Machine-learning estimates, not calculations

formula; case; functional; remark; ε(-2/-3) measured down from the conduction band edge [eV]
m-HfO2; complex of a Li_Hf substitution and niobium substituting for hafnium; ML-HSE06; shallow levels aren't counted; 1.16